{"formula": "Mg2MnZrS6", "sg": "I4/m", "xc": "ML-r2SCAN+U", "electron effective mass [m_e]": 0.75}